Predictions of a model fitted to DFT for real and hypothetical materials (not first-principles results):

1. CrCo5Al4 (P4/mmm): ML-r2SCAN volume-specific absorption cross-section σ_abs/V of a small sphere in H₂O (400–700 nm) 13 μm²/μm³